Neural-network predictions for real and hypothetical materials (not calculations).

ML-r2SCAN gives Sr6MgZn2 in P4_2/m a position of the lowest plasmon resonance of 8 eV. ML-HSE06 + spin-orbit coupling predicts that the In0.3125Ga0.6875As0.125Sb0.875–AlSb0.9375As0.0625 heterointerface, (110) orientation, at the in-plane lattice constant of InAs has an estimated bandgap of AlAs0.0625Sb0.9375 of 1.4 eV.